Estimated by a model fitted to DFT

formula; symmetry; system; theory; result
HfZrO4; Pc; Sc on Zr's site next to Y on Hf's site, an ordered alloy; surrogate HSE06 hybrid DFT; binding energy of the complex (energy released on pairing) for (Sc_Zr–Y_Hf)′′ from Sc_Zr′ + Y_Hf′ -0.14 eV
2H-Se2W; -; Ta at the W position complexed with Mg at the W position; ML-estimated HSE06 hybrid DFT; binding energy of the complex (energy released on pairing) for E_F at the VBM 0.53 eV
wurtzite AlN; P63mc; Ga on Al's site next to Sn on Al's site; surrogate HSE06 hybrid DFT; binding energy of the complex (energy released on pairing) for E_F at the VBM 0 eV
Si-I; -; interstitial Cu atom complexed with a lattice vacancy; estimated HSE06 hybrid DFT; binding energy of the complex (energy released on pairing) for (v_Si–Cu_i)^× from v_Si′ + Cu_i^• 1.69 eV
hexagonal GaN; -; Cu at the Ga position complexed with B at the Ga position; ML-estimated HSE06 hybrid DFT; binding energy of the complex (energy released on pairing) for (B_Ga–Cu_Ga)^× from B_Ga^× + Cu_Ga^× 0.31 eV
4H-SiC; P63mc; F on C's site next to F on C's site; ML-HSE06 hybrid DFT; binding energy of the complex (energy released on pairing) for (F_C–F_C)^•••• from F_C^• + F_C^••• 0.11 eV
diamond-cubic Ge; Fd-3m, #227; interstitial vanadium atom complexed with a substitutional C atom; estimated HSE06 hybrid DFT; binding energy of the complex (energy released on pairing) for (C_Ge–vanadium_i)^× from C_Ge^× + vanadium_i^× 0.43 eV
α-Al2O3; R-3c, #167; Fe at the Al position complexed with B at the Al position; ML-estimated HSE06 hybrid DFT; binding energy of the complex (energy released on pairing) for neutral defects 0.32 eV
m-HfO2; -; Nb at the Hf position complexed with Na at the Hf position; ML-estimated HSE06 hybrid DFT; binding energy of the complex (energy released on pairing) for neutral defects 3.31 eV
Si2N2O; Cmc21; Hf on Si's site next to Mo on Si's site; surrogate HSE06 hybrid DFT; binding energy of the complex (energy released on pairing) for (Hf_Si–Mo_Si)′ from Hf_Si^× + Mo_Si′ 0.45 eV
bixbyite In2O3; Ia-3; Be on In's site next to interstitial Mn; ML-predicted HSE06 hybrid DFT; binding energy of the complex (energy released on pairing) for (Be_In–Mn_i)^••• from Be_In^× + Mn_i^••• 2.42 eV
CuAu-I ordered InGaAs2; P-4m2; Nb on Ga's site next to Si on Ga's site, an ordered alloy; ML-predicted HSE06 hybrid DFT; binding energy of the complex (energy released on pairing) for neutral defects 0.06 eV